Output of a DFT surrogate for possibly hypothetical materials.

ML-DFT-r2SCAN run on Mn2Pd7Au3 in Fmmm finished: largest spin moment within a sphere = 4.25 μB
ML-r2SCAN+U run on Li2VO2F in C2/m finished: largest spin moment within a sphere = 1.46 μB
ML-DFT-r2SCAN run on tetragonal Np2Ni2In in P4/mbm finished: largest spin moment within a sphere = 3.48 μB
ML-DFT-r2SCAN run on tetragonal MgHf2NiIr2Al2 in P-4m2 finished: largest spin moment within a sphere = 0.91 μB
ML-DFT-r2SCAN run on cubic MnSi in P2_13 finished: largest spin moment within a sphere = 2.26 μB
ML-r2SCAN+U+rVV10 run on triclinic Cs6Ti3MnCl12F5 in P-1 finished: largest spin moment within a sphere = 4.30 μB
ML-DFT-r2SCAN run on rhombohedral Sc2MoN4 in R3m finished: largest spin moment within a sphere = 0.47 μB
ML-DFT-r2SCAN run on tetragonal LiMnP in P4/nmm finished: largest spin moment within a sphere = 3.71 μB
ML-DFT-r2SCAN run on monoclinic YMn9Sb7Pt5 in Cm finished: largest spin moment within a sphere = 4.13 μB
ML-DFT-r2SCAN run on cubic Zn2MoRuO6 in Fm-3m finished: largest spin moment within a sphere = 0.95 μB
ML-DFT-r2SCAN run on orthorhombic SnSb4MoPd9Pt8 in Pmmm finished: largest spin moment within a sphere = 1.29 μB
ML-r2SCAN+U+rVV10 run on monoclinic MnCd2Br8 in C2/m finished: largest spin moment within a sphere = 3.71 μB
ML-DFT-r2SCAN run on La3InCu3Si in Fm-3m finished: largest spin moment within a sphere = 0.10 μB
ML-DFT-r2SCAN run on orthorhombic Mg3TiCu4 in Pmmm finished: largest spin moment within a sphere = 0.60 μB
ML-DFT-r2SCAN run on orthorhombic V4MnN2 in Cmcm finished: largest spin moment within a sphere = 2.29 μB
ML-DFT-r2SCAN run on monoclinic Ga20Fe10Co6Rh9 in C2/m finished: largest spin moment within a sphere = 2.88 μB
ML-DFT-r2SCAN run on orthorhombic Co2ReB2 in Immm finished: largest spin moment within a sphere = 0.75 μB
ML-DFT-r2SCAN run on tetragonal Ba2InRuO6 in P-4m2 finished: largest spin moment within a sphere = 1.52 μB
ML-DFT-r2SCAN run on orthorhombic Cu2Cr3BiS8 in Pmna finished: largest spin moment within a sphere = 2.72 μB
ML-DFT-r2SCAN run on tetragonal Ru4Nb3Si in P4/mmm finished: largest spin moment within a sphere = 0.40 μB
ML-r2SCAN+U run on monoclinic FeCo6Cu6Rh4O18 in C2 finished: largest spin moment within a sphere = 3.65 μB
ML-r2SCAN+U+rVV10 run on trigonal LiMg4CrCu3F18 in P312 finished: largest spin moment within a sphere = 2.46 μB
ML-r2SCAN+U run on Cs4Cu3Cl10 in I4/mmm finished: largest spin moment within a sphere = 0.55 μB
ML-DFT-r2SCAN run on Sc6Co2Rh in Immm finished: largest spin moment within a sphere = 0.76 μB